Surrogate-model predictions

ML-estimated r2SCAN+rVV10 gives Pnma IrSi (011) on top of P6/mmm YbSi₂ (101̄1) a work of separation of 2.2 J/m². ML-estimated r2SCAN+rVV10 predicts that 6H SiC (101̄0) on top of Pnnm OsP₂ (010) has a work of separation of 4.6 J/m². ML-estimated r2SCAN+rVV10 gives Fdd2 Ba3P4(010) on Amm2 BaTiO3(010) a work of separation of 1.1 J/m². ML-estimated r2SCAN+rVV10 gives R3̄c AlF₃ (011̄2) on top of P4/nmm BaHCl (001) a work of separation of 0.4 J/m². ML-estimated r2SCAN+rVV10 gives Im-3m Mo(100) on P63/mmc Ti2GaN(0001) a work of separation of 4.7 J/m². ML-estimated r2SCAN+rVV10 gives Fd-3m Si(111) on P42/mnm CoF2(100) a work of separation of 1.6 J/m². ML-estimated r2SCAN+rVV10 gives the FeB-type TiB (210)–Pd (001) interface (remark: this method has passed no lab check, and failed one on pairs that react) a work of separation of 4.5 J/m². ML-estimated r2SCAN+rVV10 predicts that Im3̄m Cr (111) on top of P6₃/mmc NiAs (101̄0) has a work of separation of 3.7 J/m².